# Approximate values from a learned model for known or invented materials (not simulated directly)

Within ML-r2SCAN, Al₄CoPd (No. 15) is found to have a highest plasma frequency of 4.26 eV. Within ML-DD-r2SCANH with spin-orbit coupling, K2CuSnO4 (I-42m) is found to have an excess of the least direct gap over the band gap by DD-r2SCANH of 0.111 eV. Within ML-r2SCAN, Hf₄MgTiSi₂Pt₄ (No. 65) is found to have a resistivity times mean free path along worst axis of 53 ×10⁻¹⁶ Ω m². Within ML-r2SCAN, CaPd₈Zn₄ (No. 139) is found to have a lowest plasma frequency of 4.40 eV. Within ML-r2SCAN, Pb2Mo3O9 (P-3m1) is found to have a net magnetic moment of 0.000 μB per atom. CuAl₈ (No. 139) was studied in ML-r2SCAN, where its interband ε2 (2 eV) equals 32.0. Within ML-r2SCAN, Rb₂Zr₄O₉ (No. 12) (at T = 300 K) is found to have a frequency below which heat is carried (50%) of 57.1 cm-1. Within ML-r2SCAN+U, Ti₆Al₃FeSb₄O₂₁ (No. 7) is found to have a Young's modulus of 152 GPa. Within ML-r2SCAN+U shifted to the HSE06 gap, BaVF₄ (No. 96) is found to have a refractive index at 589 nm (along c) of 1.57. Within ML-r2SCAN, Zn₃GeCu (No. 26) is found to have a width of hyperbolic range of 0.000 eV. CaLa₂SnO₆ (No. 14) was studied in ML-r2SCAN, where its strongest infrared line equals 335 cm-1. Within ML-r2SCAN, TiNbBi₂ (No. 164) is found to have a Poisson ratio of 0.279. Within ML-r2SCAN+rVV10 shifted to the HSE06 gap, K2MgGeO4 (Pca21) is found to have a refractive index at long wavelengths of 1.62. AgNi2TeSe4 (I-42m) was studied in ML-r2SCAN+rVV10, where its reflectance (633 nm) equals 51.3 %. Within ML-r2SCAN, Nb5Sn (Cmmm) is found to have a mean sound speed of 2.80 km/s. Mg4InSn (P4/mmm) was studied in ML-r2SCAN, where its mean interband ε2 from 800 to 2500 nm equals 8.9. ScCu₆Ge₂ (No. 123) was studied in ML-r2SCAN, where its colour CIELAB (L*) equals 78.8. VTe₂S₄ (No. 2) was studied in ML-r2SCAN+rVV10, where its elastic constant (C66) equals 13.8 GPa. Within ML-HSE06, AuCrS₂ (No. 160) is found to have a volume of 18.5 Å³ per atom. Li2MgSiTe4 (I-42m) was studied in ML-r2SCAN+rVV10 and r2SCAN, where its largest longitudinal d equals 3.4 pC/N. Within ML-r2SCAN, ErHf₄Ag (No. 216) is found to have an interband ε2 (0.75 eV) of 54. post-perovskite CaPtO₃ (010)/hexagonal BaAgSb (112̄0) was studied in ML-r2SCAN+rVV10, where its shortest distance across equals 2.23 Å. Ba₂Pd₃Au (No. 63) was studied in ML-r2SCAN, where its colour CIELAB (L*) equals 73.5. Within ML-r2SCAN+rVV10 shifted to the HSE06 gap, CoTl₂Te₄ (No. 121) is found to have a birefringence at long wavelengths of 0.240.